Compound; Space group; System; Method; E_vac − EF [eV]
orthorhombic Hf3FeCo8; Cmcm; (110) slab; ML-r2SCAN meta-GGA; 4.09